Neural-network predictions for real and hypothetical materials:

Q: What does ML-r²SCAN give for a-Al2O3 with a Lu3Sr metal gate (remark: a learned potential made the glass; this method failed a lab check)?
A: The WF_eff is 3.26 eV.

Task: estimate the ML-r²SCAN result for ScAg deposited on GaP(100).
Answer: γ_int -1.05 J/m^2

Q: What does ML-r²SCAN give for intermetallic Hf6TaIn5 (No. 65)?
A: The intrinsic resistivity at 300 K is 63 μΩ-cm.

Q: What does ML-r2SCAN+rVV10 with HSE06 band edges give for 1L-MoSe2 contacted by NbSe2 (remark: this method failed a lab check)?
A: The electron barrier height is 1.63 eV.

Task: estimate the ML-r²SCAN result for the (111) face of yttrium chromium silicide (Y6CrSi) (No. 200).
Answer: surface formation energy 1.08 J/m^2

Q: What does ML-r2SCAN+rVV10 with HSE06 band edges give for monolayer arsenene on AuAl2(111) (remark: this method failed a lab check)?
A: The electron barrier height is 0.64 eV.

Q: What does ML-r2SCAN+rVV10 give for the (31-1) face of silver zinc gallium telluride (AgZnGaTe3) (No. 8)?
A: The surface formation energy is 0.43 J/m^2.

Task: estimate the ML-r2SCAN+rVV10 result for the (01-12) face of Sr13Hf3ThSbTe15 (No. 160).
Answer: E_vac − E_F 2.77 eV

Q: What does ML-r²SCAN give for silver nickel aluminum bromide (AgNiAlBr6) (No. 146)?
A: The bulk modulus B_0 is 17.7 GPa.

Task: estimate the ML-r2SCAN+rVV10 result for a XeF2(101) [I4/mmm]/AlP(100) [F-43m] junction (remark: this method failed a lab check).
Answer: W_sep 3.12 J/m^2

Task: estimate the ML-HSE06 result for uranium hafnium nitride (U3HfN4) (No. 13).
Answer: predicted band gap 0.00 eV

Q: What does ML-r2SCAN+rVV10 give for Sc2TeS2 (No. 71)?
A: The electron effective mass is 0.61 m₀.

Q: What does ML-r²SCAN give for SiO2-Sc2O3-La2O3 glass (molar ratio 90.7:4.9:4.4) (remark: a learned potential made the glass)?
A: The energy of formation is -3.03 eV/atom.

Q: What does ML-r2SCAN+rVV10 with HSE06 band edges give for Al(001) on BaF2(110) (fluorite structure)?
A: The electron barrier height is 2.78 eV.

Q: What does ML-HSE06+SOC give for a ZnSTe (50% Te)/GaAsSb (37.5% Sb) heterostructure, coherently strained to (001)-oriented InP (remark: this method failed a lab check)?
A: The valence band offset (ZnS0.5Te0.5 relative to GaAs0.625Sb0.375) is -0.80 eV.

Q: What does ML-r2SCAN+rVV10 give for CaPb2MgTe2O12 (No. 109)?
A: The predicted band gap is 0.64 eV.

Task: estimate the ML-r2SCAN+rVV10, quasi-harmonic to first order result for strontium iridium silicide (SrIrSi) (No. 129).
Answer: direction-averaged linear expansion coefficient α_L(300 K) computed with the r2SCAN functional 11.4 ppm/°C

Task: estimate the ML-r²SCAN result for the (110) face of calcium tungsten oxide (Ca5WO4) (No. 58) (from the bulk band edges).
Answer: valence band maximum below the vacuum level 2.74 eV

Task: estimate the ML-r²SCAN result for Hf2Si deposited on InAs(110).
Answer: γ_int 0.62 J/m^2

Task: estimate the ML-r²SCAN result for a neutral V_{Pd} center in Pd2GeSi (No. 11) (Pd-rich conditions).
Answer: E_f 1.90 eV

Task: estimate the ML-r2SCAN, from the Fermi surface result for LiAg2Si (Fm-3m).
Answer: mean plasma energy ħω_p 7.08 eV

Task: estimate the ML-PBEsol result for LaPd3Ge (Cmcm).
Answer: modulus of rigidity 32.0 GPa

Task: estimate the ML-r²SCAN result for La as a dilute alloying solute in tungsten (No. 194).
Answer: E_sol relative to the pure solute element 5.47 eV

Task: estimate the ML-HSE06+SOC result for GaP0.1875Sb0.8125/In0.3125Al0.6875P on InP(001) (remark: this method failed a lab check).
Answer: valence band offset (GaP0.1875Sb0.8125 relative to In0.3125Al0.6875P) 1.18 eV

Task: estimate the ML-r2SCAN+rVV10 result for cesium thorium tungsten oxide (Cs2ThW3O12) (No. 166).
Answer: modulus of rigidity 72 GPa

Q: What does ML-r²SCAN give for Er7Zr7NO23 (No. 2)?
A: The effective mass (holes) is 6.6 m₀.

Q: What does ML-r²SCAN give for yttrium gallium selenide (YGaSe3) (No. 160)?
A: The electronic contribution to the dielectric constant from r2SCAN is 6.94.

Q: What does an ML model of the study of a defect (r2SCAN, against HSE06's band edges) give for a H_{i} center in Li2Ca2MgSn2Te6 (No. 166) (remark: further charges may be stable)?
A: The energy of formation of the defect with the Fermi energy at the gap centre, in the growth limit that favours it is 1.47 eV.

Q: What does ML-r2SCAN+rVV10 give for Ge16H12O2I2 (No. 4)?
A: The electron effective mass is 0.89 m₀.

Task: estimate the ML-r2SCAN+rVV10 result for intermetallic Pd3AuBi8 (No. 148).
Answer: plasma energy 3.95 eV

Task: estimate the ML-r2SCAN+rVV10 result for ZnO-SnO2-SiO2 glass (molar ratio 55:23:22) (remark: a learned potential made the glass).
Answer: formation energy E_f -1.99 eV/atom

Q: What does ML-r2SCAN+U give for K3Ni2SbO6 (No. 193)?
A: The predicted band gap is 3.32 eV.